Surrogate-model predictions for possibly hypothetical materials.

| crystal | symmetry | functional | cohesion energy [eV/atom] |
|---|---|---|---|
| monoclinic Pu2PaNa3O6 | C2/m | ML-r²SCAN+rVV10 | 5.69 |
| monoclinic Bi3TeS3 | P21/m | ML-r²SCAN+rVV10 | 2.99 |
| Ge4H9C10N11 | P21 | ML-r²SCAN+rVV10 | 4.85 |
| rhombohedral Rh2Sn2LaCa4 | R-3m | ML-r2SCAN meta-GGA | 3.92 |
| orthorhombic FeCr3B2 | Fmm2 | ML-r2SCAN meta-GGA | 4.75 |
| Sr2AgAu3Al4 | P-4m2 | ML-r2SCAN meta-GGA | 3.72 |
| YPd4AgAl2 | I4/mmm | ML-r2SCAN meta-GGA | 4.62 |
| tetragonal Ge6Te2SeS9 | P4mm | ML-r²SCAN+rVV10 | 3.60 |